Machine-learning estimates, not calculations

We ran ML-estimated r²SCAN+rVV10 on orthorhombic Y₃Ge₅(001)/rhombohedral CuInO₂(011̄2) (remark: this method failed a lab check: work of separation) and found that its work per unit area to separate the interface into two free surfaces is 1.17 J/m^2. When Mo(110) on C-ended Ti3AlC(001) (antiperovskite structure) is calculated with ML-estimated r²SCAN+rVV10 (remark: this method has passed no lab check, and failed one on pairs that react), the reversible work per unit area to separate the interface into two free surfaces is 4.38 J/m^2.